Q: What does ML-DFT-r2SCAN give for Yb3VSi4TeSe2 in No. 5?
A: The G-modulus is 42.3 GPa.